Estimated by a model fitted to DFT

wurtzite beryllium oxide in P63mc, vacancy-mediated carbon diffusion on the oxygen sublattice, charge state +2; ML-hybrid DFT (HSE06); migration barrier: 2.81 eV
CdTe in F-43m, S migration by the interstitial mechanism, zinc-blende, charge -2; estimated DFT (r2SCAN); migration barrier: 1.07 eV
zinc-blende boron arsenide in F-43m, C_i diffusion, charge state -1; ML-DFT (r2SCAN); migration barrier: 1.26 eV
4H-silicon carbide in P63mc, complex of silicon-site aluminum and an interstitial nitrogen atom; ML-estimated hybrid DFT (HSE06) (remark: shallow levels aren't counted); transition level ε(1+/0) measured from the VBM: 0.53 eV
gallium arsenide (GaAs), complex of gallium-site cadmium and the arsenic vacancy; ML-predicted hybrid DFT (HSE06); E_bind (n-type limit, E_F = E_c, positive means attraction): 0.44 eV
zinc oxide (ZnO), complex of zinc-site lithium and an interstitial iron atom; ML-estimated hybrid DFT (HSE06) (remark: shallow levels aren't counted); transition level ε(2+/1+) measured from the VBM: 0.97 eV
gallium antimonide (GaSb), Y_i diffusion, charge state +3; estimated DFT (r2SCAN); migration barrier: 1.39 eV
zirconium silicate (ZrSiO4) in I41/amd, complex of silicon-site lanthanum and the oxygen vacancy; surrogate hybrid DFT (HSE06); E_bind ((La_Si-V_O)¹⁺ formed from La_Si¹⁻ + V_O²⁺, positive means attraction): 3.15 eV
alpha-quartz SiO2 in P3221, Ca on Si's site next to interstitial Be; ML-estimated hybrid DFT (HSE06); E_bind (p-type limit, E_F = E_v, positive means attraction): 0.76 eV
cassiterite (tin dioxide), complex of tin-site aluminum and tin-site carbon; ML-hybrid DFT (HSE06) (remark: shallow levels aren't counted); transition level ε(1+/0) measured from the VBM: 0.67 eV
beta-Ga2O3 in C2/m, Na on Ga's site next to O on Ga's site; ML-hybrid DFT (HSE06); E_bind ((Na_Ga-O_Ga)⁰ formed from Na_Ga¹⁻ + O_Ga¹⁺, positive means attraction): 2.21 eV
IGZO (InGaZnO4) in P2/m, complex of oxygen-site sulfur and zinc-site strontium, atomically ordered alloy; ML-predicted hybrid DFT (HSE06); E_bind (neutral pair from neutral constituents, positive means attraction): -0.02 eV
gallium nitride (GaN), complex of gallium-site arsenic and gallium-site manganese; estimated hybrid DFT (HSE06); E_bind ((As_Ga-Mn_Ga)¹⁻ formed from As_Ga⁰ + Mn_Ga¹⁻, positive means attraction): 0.29 eV
hexagonal lanthanum oxide, complex of lanthanum-site phosphorus and an oxygen self-interstitial; surrogate hybrid DFT (HSE06); E_bind (E_F = E_v + E_g/2, positive means attraction): 1.41 eV
orthorhombic disilicon dinitride oxide in Cmc21, Mn_i diffusion, charge state +2; ML-predicted hybrid DFT (HSE06); migration barrier: 0.46 eV
rutile (titanium dioxide), complex of titanium-site aluminum and an interstitial vanadium atom; ML-hybrid DFT (HSE06); E_bind (neutral pair from neutral constituents, positive means attraction): 3.01 eV
monoclinic hafnium oxide, complex of oxygen-site arsenic and hafnium-site tungsten; ML-estimated hybrid DFT (HSE06) (remark: shallow levels aren't counted); transition level ε(2-/3-) measured from the VBM: 5.58 eV
ordered zinc-blende Si0.5Ge0.5 in F-43m, Fe_i diffusion, charge state +2; ML-predicted DFT (r2SCAN); migration barrier: 0.73 eV
alpha-Al2O3 in R-3c, Be on Al's site next to La on Al's site; surrogate hybrid DFT (HSE06) (remark: shallow levels aren't counted); transition level ε(1+/0) measured from the VBM: 1.2 eV
germanium (Ge), complex of substitutional tin and an interstitial copper atom; estimated hybrid DFT (HSE06); E_bind (neutral pair from neutral constituents, positive means attraction): 0 eV
Y2O3 in Ia-3, Si migration by the vacancy mechanism, bixbyite, on O's site, paired with a vacancy of O, charge +2; estimated DFT (r2SCAN); migration barrier: 2.04 eV
β-silicon nitride in P63/m, complex of silicon-site magnesium and silicon-site zirconium; ML-estimated hybrid DFT (HSE06) (remark: shallow levels aren't counted); transition level ε(0/1-) measured from the VBM: 0.92 eV
alpha-tin monoxide, complex of oxygen-site chlorine and tin-site sodium; ML-predicted hybrid DFT (HSE06); E_bind (neutral pair from neutral constituents, positive means attraction): 1.06 eV
silicon (Si), complex of substitutional phosphorus and an interstitial chromium atom; estimated hybrid DFT (HSE06); E_bind ((P_Si-Cr_i)²⁺ formed from P_Si¹⁺ + Cr_i¹⁺, positive means attraction): -0.44 eV